Estimates for ideal, clean interfaces

Crystal, Functional, Remark, Work of separation [J/m²]
tetragonal MoO2(100)/CsCl-type TbMg(110) interface, ML-r2SCAN+rVV10, -, 3.5
orthorhombic BiTaO4(010)/cubic Rb2O(111) interface, ML-r2SCAN+rVV10, -, 1.1
orthorhombic IrSi(010)/cubic TaIr3(111) interface, ML-r2SCAN+rVV10, -, 4.48
K(110) on V-ended V2AlC(0001) (211 MAX structure), ML-r2SCAN+rVV10, "this method has passed no lab check, and failed one on pairs that react", 1.04
cubic TiN(100)/cubic LiI(111) interface, ML-r2SCAN+rVV10, this method failed a lab check: work of separation, 0.47
L12 ThRh3(100)/tetragonal ZnGeAs2(100) interface, ML-r2SCAN+rVV10, this method failed a lab check: work of separation, 3.4
RuSi(110) covered by Mg(0001), ML-r2SCAN+rVV10, "this method has passed no lab check, and failed one on pairs that react", 2.26
tetragonal CuGaSe2(110)/orthorhombic Sc2Se3(001) interface, ML-r2SCAN+rVV10, -, 1.04